Estimated by a model fitted to DFT

Formula  Functional  Remark  Result
Pnma GdGaO3(001) with a Fd-3m PrPt2(110) overlayer  ML-estimated r²SCAN+rVV10  this method failed a lab check: work of separation  work of separation (WoS) 2.15 J m-2
P-62m CaAgAs(10-10) with an I4/mcm Ni2B(110) overlayer  ML-estimated r²SCAN+rVV10  this method failed a lab check: work of separation  work of separation (WoS) 2.92 J m-2
P4_2/mnm ZnF2(101) with a Pbam PbZrO3(011) overlayer  ML-estimated r²SCAN+rVV10  -  work of separation (WoS) 1.19 J m-2
Pnma CsPbBr3(010) with a P6/mmm ZrB2(0001) overlayer  ML-estimated r²SCAN+rVV10  this method failed a lab check: work of separation  work of separation (WoS) 1.99 J m-2
Im-3m Ta(110) on P-3m1 CaO2H2(0001)  ML-estimated r²SCAN+rVV10  this method failed a lab check: work of separation  work of separation (WoS) 0.37 J m-2
P4/mbm Ta3B2(100) with an Immm Nb3B4(001) overlayer  ML-estimated r²SCAN+rVV10  -  work of separation (WoS) 5.56 J m-2
Fm-3m Pt(110) on I-42d AgInS2(110)  ML-estimated r²SCAN+rVV10  this method failed a lab check: work of separation  work of separation (WoS) 2.17 J m-2
C2/m ZnV2O6(201) with a R-3m RbTmS2(10-14) overlayer  ML-estimated r²SCAN+rVV10  -  work of separation (WoS) 0.89 J m-2
P-3m1 Sc2C(0001) on P-3m1 NiTe2(0001)  ML-estimated r²SCAN+rVV10  -  work of separation (WoS) 2.43 J m-2
P63mc AlN(0001)B on 6H SiC(0001)B  ML-estimated r²SCAN+rVV10  -  work of separation (WoS) 4.1 J m-2
P6_3/mmc Ti2GaC(0001) with a P6_3/mcm Nb5N6(0001) overlayer  ML-estimated r²SCAN+rVV10  -  work of separation (WoS) 2.22 J m-2
Fm-3m LaMg3(100) on Fm-3m CaSe(100)  ML-estimated r²SCAN+rVV10  this method failed a lab check: work of separation  work of separation (WoS) 0.63 J m-2
Fm-3m Mg2Sn(111) with a R-3c Cr2O3(0001) overlayer  ML-estimated r²SCAN+rVV10  -  work of separation (WoS) 2.86 J m-2
Pnma HfSi(001) with an I4_1md NbP(103) overlayer  ML-estimated r²SCAN+rVV10  -  work of separation (WoS) 2.53 J m-2
La(111) on top of TiB(210) (FeB type)  ML-estimated r²SCAN+rVV10  this method has passed no lab check, and failed one on pairs that react  interfacial cleavage energy 2.75 J m-2
Cmme Pb2OClF(010) with a P6_3/mmc CuScO2(11-20) overlayer  ML-estimated r²SCAN+rVV10  -  work of separation (WoS) 0.56 J m-2